NaC7Sn (No. 148) by ML-r2SCAN+rVV10 → E_coh 6.5 eV per atom
ordered Ba2.25Sr0.75LaMnNi3 (No. 11) by ML-r²SCAN → E_coh 3.5 eV per atom